Neural-network predictions (not calculations)

Formula, Space group, Functional, Spin-splitting coefficient αCB [eV Å]
Ba5La6Gd4Zn5O25, P-1, ML-r2SCAN + spin-orbit coupling, 0.0000
CsK2NpO5, Immm, ML-r2SCAN + spin-orbit coupling, 0.0000
Cu2HgSnS4, I-42m, ML-r2SCAN + spin-orbit coupling, 0.3232
W12H10Br2N2Zn, P-1, ML-r2SCAN + spin-orbit coupling, 0.0000
LaPtO2N, Immm, ML-r2SCAN + spin-orbit coupling, 0.0000
(PH4)2SnF6, P-3m1, ML-r2SCAN + spin-orbit coupling, 0.0000
Rb2K4Ca2O5, C2/m, ML-r2SCAN + spin-orbit coupling, 0.0000
La2Te3, C2/m, ML-r2SCAN + spin-orbit coupling, 0.0000
Sc5Tl6HgBi3Se15, P21/m, ML-r2SCAN + spin-orbit coupling, 0.0000
CsTl2VTe4, I-42m, ML-r2SCAN + spin-orbit coupling, 0.2493
HNpF4, P4/mmm, ML-r2SCAN + spin-orbit coupling, 0.0000
KAgCeCl6, P-31c, ML-r2SCAN + spin-orbit coupling, 0.0000
RbNaGeF6, Pnma, ML-r2SCAN + spin-orbit coupling, 0.0000
Na2SnF6, P42/mnm, ML-r2SCAN + spin-orbit coupling, 0.0000
BiSbPtF13, C2, ML-r2SCAN + spin-orbit coupling, 0.1129
BiNbO4, Cmmm, ML-r2SCAN + spin-orbit coupling, 0.0000
Ca20As5S10Cl3F2, Pm, ML-r2SCAN + spin-orbit coupling, 0.0575
NaTlSO4, P31c, ML-r2SCAN + spin-orbit coupling, 0.1144
Y3O4F, Fmmm, ML-r2SCAN + spin-orbit coupling, 0.0000
SnAt2, P-3m1, ML-r2SCAN + spin-orbit coupling, 0.0000
BaYKSe3, Cmcm, ML-r2SCAN + spin-orbit coupling, 0.0000
KSbSeS, R3m, ML-r2SCAN + spin-orbit coupling, 0.1986
AlAgTeS3, Cc, ML-r2SCAN + spin-orbit coupling, 0.5139
Sr2Si, Fm-3m, ML-r2SCAN + spin-orbit coupling, 0.0000